CuSe$_{2}$(010)/TiCoSb(110) contact | ML-r²SCAN+rVV10 with HSE06 band edges (remark: this method failed a lab check) | E$_{c}$ − E$_{F}$ at the interface: 0.6 eV
In0.875Ga0.125As/In0.375Al0.375Ga0.25As0.5Sb0.5 on In0.875Al0.125As(001) | ML-HSE06 + spin-orbit coupling (remark: this method failed a lab check) | conduction band offset of In$_{0.375}$Al$_{0.375}$Ga$_{0.25}$As$_{0.5}$Sb$_{0.5}$ with respect to In$_{0.875}$Ga$_{0.125}$As: 0.8 eV
RaSr$_{5}$Te$_{6}$ (C2/m, no. 12), (131)-oriented surface, from the bulk band edges | ML-r²SCAN+rVV10 | ionisation energy: 4.6 eV
Ba$_{3}$MgNb$_{2}$O$_{9}$(11$\bar{2}$0)/Ge(100) heterostructure, fit 3 | ML-r²SCAN+rVV10 with HSE06 band edges | valence band offset of Ba$_{3}$MgNb$_{2}$O$_{9}$ with respect to Ge: -4.0 eV
Na$_{2}$TlGdO$_{4}$ (Fmmm, no. 69) | ML-r2SCAN meta-GGA | hole effective mass: 1.9 mₑ
CaMgPt$_{3}$Au$_{3}$ (P4/mmm, no. 123) | ML-HSE06 hybrid DFT | estimated band gap: 0.0 eV
a-SiO$_{2}$/(Ra,Cs)O$_{x}$/a-HfO$_{2}$ (Ra:Cs = 75:25 in the interlayer) | ML-r2SCAN meta-GGA (remark: a learned potential made the glass; this method failed a lab check; the HfO2 is largely crystalline) | ΔV$_{T}$: -1.47 V
F-43m NbRuSb(100) on F-43m GaAs(100) | ML-r²SCAN+rVV10 with HSE06 band edges | valence band offset of NbRuSb with respect to GaAs: -0.2 eV